Values estimated by a neural network for real and hypothetical materials.

NaMg$_{4}$Zn$_{2}$Hg$_{5}$Pd$_{2}$(112) surface in I4/mmm, #139
functional: ML-r2SCAN
surface energy σ: 0.65 J/m2

La$_{3}$YCo(10$\bar{1}$) surface in C2/m, #12
functional: ML-r2SCAN
surface energy σ: 0.71 J/m2

ZnHgTe$_{2}$(110) surface in Pm, #6
functional: ML-r2SCAN
surface energy σ: 0.17 J/m2

WZn$_{3}$(221) surface in Pm$\bar{3}$m, #221
functional: ML-PBEsol
surface energy σ: 2.28 J/m2

Ba$_{2}$YPtO$_{5}$(101) surface in P$\bar{4}$2$_{1}$m, #113
functional: ML-r2SCAN
surface energy σ: 0.98 J/m2

tetragonal Ag2LiTeSe4 (213) surface in I-42m
functional: ML-r2SCAN+rVV10
surface energy σ: 0.32 J/m2

Zn$_{6}$GeF$_{8}$(130) surface in Cmcm, #63
functional: ML-r2SCAN
surface energy σ: 0.24 J/m2

Ni$_{3}$CdB$_{2}$(13$\bar{1}$) surface in C2/m, #12
functional: ML-r2SCAN
surface energy σ: 1.68 J/m2

CuCr$_{4}$MnS$_{8}$(001) surface in Pmma, #51
functional: ML-r2SCAN
surface energy σ: 0.71 J/m2

V$_{9}$Fe$_{3}$Mo$_{12}$W$_{4}$(110) surface in P4/mmm, #123
functional: ML-r2SCAN
surface energy σ: 3.01 J/m2

Ta5Ge in P-3c1, (10-11) surface
functional: ML-r2SCAN
surface energy σ: 2.49 J/m2

Ba$_{2}$Sr$_{2}$As$_{3}$(111) surface in I2$_{1}$3, #199
functional: ML-r2SCAN
surface energy σ: 0.56 J/m2

CaGa$_{2}$O$_{4}$ (calcium gallate) in P2$_{1}$, #4, (100) facet
functional: ML-r2SCAN
surface energy σ: 1.18 J/m2

ZrAgY in Amm2, (100) surface
functional: ML-r2SCAN
surface energy σ: 1.23 J/m2

Sr$_{2}$GeO$_{4}$ (strontium orthogermanate) in Pnma, #62, (011) facet
functional: ML-r2SCAN
surface energy σ: 0.91 J/m2

Cu2Au2TiS4 in P42/mcm, (100) surface
functional: ML-r2SCAN
surface energy σ: 0.37 J/m2

CaCd(AsO$_{4}$)(OH) in Pnnm, #58, (001) facet
functional: ML-r2SCAN
surface energy σ: 0.67 J/m2

ScCu$_{4}$Al(210) surface in F$\bar{4}$3m, #216
functional: ML-r2SCAN
surface energy σ: 1.87 J/m2

NiScAlS$_{4}$(001) surface in Pnma, #62
functional: ML-r2SCAN+rVV10
surface energy σ: 0.71 J/m2

PtPd$_{5}$(100) surface in P4/mmm, #123
functional: ML-r2SCAN
surface energy σ: 1.84 J/m2

Ba2ScSbO6 in Fm-3m, (311) surface
functional: ML-r2SCAN
surface energy σ: 1.40 J/m2

V$_{4}$Al$_{2}$CN(01$\bar{1}$1) surface in P$\bar{3}$m1, #164
functional: ML-r2SCAN
surface energy σ: 2.27 J/m2

Hf$_{3}$CIn(021) surface in Cmcm, #63
functional: ML-r2SCAN
surface energy σ: 2.03 J/m2

Al$_{2}$SiCS$_{8}$F$_{2}$(0001) surface in R$\bar{3}$, #148
functional: ML-r2SCAN
surface energy σ: 0.04 J/m2